NiCu6 (space group R-3m) was studied in ML-DFT (r2SCAN), where its theoretical density equals 9.2 g/cm^3.
Within ML-r2SCAN+U+rVV10, orthorhombic Fe2O(NbO3)4 (space group Fdd2, no. 43) is found to have a theoretical density of 4.89 g/cm^3.